Estimates for ideal, clean interfaces

crystal; functional; remark; work of separation (WoS) [J/m^2]
PdSb2(110) on a LaRu2(110) substrate; ML-estimated r2SCAN+rVV10; -; 2.77
BeTe(111)B on a hexagonal Si3N4(0001) substrate; ML-estimated r2SCAN+rVV10; -; 1.81
C2/m NbSb2(10-1) on P4/mbm Hf3Ge2(100); ML-estimated r2SCAN+rVV10; -; 2.05
ScGe2(010) on a hexagonal MoS2(0001) substrate; ML-estimated r2SCAN+rVV10; this method failed a lab check: work of separation; 1.19
TaAs(001) on a FeAl6(111) substrate; ML-estimated r2SCAN+rVV10; -; 3.76
TbZn(110) on a MgB2(10-11) substrate; ML-estimated r2SCAN+rVV10; -; 2.35
Na(100) on a Ni3Sn4(100) substrate; ML-estimated r2SCAN+rVV10; -; 1.42
Pnma PtSi(011) on I4/mcm Mo5Si3(101); ML-estimated r2SCAN+rVV10; -; 3.46
ScPd3(111) on a CaCd2P2(0001) substrate; ML-estimated r2SCAN+rVV10; this method failed a lab check: work of separation; 1.71
Cr3C2(001) on a CaNb2O6(100) substrate; ML-estimated r2SCAN+rVV10; this method failed a lab check: work of separation; 0.87
LuPd(100) on a ZnTe(100) substrate; ML-estimated r2SCAN+rVV10; this method failed a lab check: work of separation; 1.83
TaN(10-11) (P-62m) on a LaZn(100) substrate; ML-estimated r2SCAN+rVV10; -; 2.65